These calculated values have been blurred a little, so none is exact.

Method: approximate r2SCAN+rVV10 with HSE06 band edges; property: electron barrier from BiBrTe into MoTe2; structure: MoTe2/BiBrTe bilayer; value: 1.1 eV.
Evaluating the electron barrier from BiI3 into phosphorene for phosphorene/BiI3 bilayer with approximate r2SCAN+rVV10 with HSE06 band edges gives 1.37 eV.
In the approximate r2SCAN+rVV10 with HSE06 band edges description of phosphorene on Mo0.5W0.5Se2, the electron barrier from Mo0.5W0.5Se2 into phosphorene is -0.6 eV.
For the electron barrier from PtSe2 into LaOI for LaOI/PtSe2 bilayer, the approximate r2SCAN+rVV10 with HSE06 band edges value is 1.3 eV.
What does approximate r2SCAN+rVV10 with HSE06 band edges give for the electron barrier from TeO2 into BN of BN/TeO2 bilayer? about 1.3 eV.
The electron barrier from HgI2 into MgAl2Se4 that approximate r2SCAN+rVV10 with HSE06 band edges assigns to MgAl2Se4/HgI2 bilayer is 0.69 eV.
Using approximate r2SCAN+rVV10 with HSE06 band edges, we find that the electron barrier from MoSeTe into Mo0.75W0.25Se2 for W0.25Mo0.75Se2/MoSeTe bilayer is about 0.6 eV.
At the approximate r2SCAN+rVV10 with HSE06 band edges level, the electron barrier from PtSTe into GeH for GeH on PtSTe is about -0.04 eV.
Turning to SnS/MoSe2 bilayer, the approximate r2SCAN+rVV10 with HSE06 band edges electron barrier from MoSe2 into SnS amounts to about 0.7 eV.
The approximate r2SCAN+rVV10 with HSE06 band edges prediction for the electron barrier from arsenene into SnS of SnS/arsenene bilayer is about 0.77 eV.
Question: For ZrS3 on SnS2, what is the electron barrier from SnS2 into ZrS3 in approximate r2SCAN+rVV10 with HSE06 band edges? Answer: 0.59 eV.
Checked the approximate r2SCAN+rVV10 with HSE06 band edges electron barrier from MoSe2 into MoSeTe for MoSeTe/MoSe2 bilayer and got about -0.05 eV.
Approximate r2SCAN+rVV10 with HSE06 band edges | PtSeTe/W0.25Mo0.75Se2 bilayer | electron barrier from Mo0.75W0.25Se2 into PtSeTe | -0.1 eV
Our approximate r2SCAN+rVV10 with HSE06 band edges estimate of the electron barrier from MoSTe into PdS2 for PdS2/MoSTe bilayer is -0.95 eV.
Evaluating the electron barrier from ZrSe3 into LaOBr for LaOBr/ZrSe3 bilayer with approximate r2SCAN+rVV10 with HSE06 band edges gives 2.31 eV.
With exchange and correlation described by approximate r2SCAN+rVV10 with HSE06 band edges, the electron barrier from WTe2 into BiOCl for BiOCl/WTe2 bilayer (remark: unreliable, as it has next to no gap) is -1.17 eV.
